Within ML-r2SCAN, YMgSi4Pd4 [Pmma] is found to have a bare plasma frequency ωpl of 4.29 eV.